- amorphous Al76Si14B10 oxide: ML-DFT (r2SCAN) (remark: a learned potential made the glass) static dielectric constant 7.3